- trigonal SrTiTeO₆ (P3̄1c, trigonal): ML-r2SCAN mh* (∥ c) 6.0 mₑ
- triclinic CsTa₂O₅F (P1̄, triclinic): ML-r2SCAN mh* (∥ c) 4.5 mₑ
- tetragonal Cs₂POF₅ (I4mm, tetragonal): ML-r2SCAN mh* (∥ c) 19.7 mₑ
- orthorhombic Be₂Ga₂O₅ (Ima2, orthorhombic): ML-r2SCAN mh* (∥ c) 2.12 mₑ
- orthorhombic KDy₂Cl₇ (Pnma, orthorhombic): ML-r2SCAN+rVV10 mh* (∥ c) 6.2 mₑ
- triclinic Zn₂GeO₃ (P1̄, triclinic): ML-r2SCAN mh* (∥ c) 1.16 mₑ
- triclinic ZnCoFe₄Se₈ (P1̄, triclinic): ML-r2SCAN+U mh* (∥ c) 2.44 mₑ
- rhombohedral Sb₇AlBr₁₂ (R3̄, rhombohedral): ML-r2SCAN+rVV10 mh* (∥ c) 2.76 mₑ
- triclinic Mg₃Zn₆Cu₂Si₃Ag₄Se₆ (P1̄, triclinic): ML-r2SCAN mh* (∥ c) 0.97 mₑ
- Rb4K2SbAs (P-6m2): ML-r2SCAN+rVV10 mh* (∥ c) 4.4 mₑ
- tetragonal MgScVO₄ (P4₁, tetragonal): ML-r2SCAN+U mh* (∥ c) 14.8 mₑ
- MgAcNbS4 (P21/m): ML-r2SCAN mh* (∥ c) 1.22 mₑ